Predictions of a model fitted to DFT for materials that may not exist (not first-principles results).

ScNbVAl (F-43m) was studied in ML-r2SCAN, where its spin polarization at the Fermi level equals -38 %.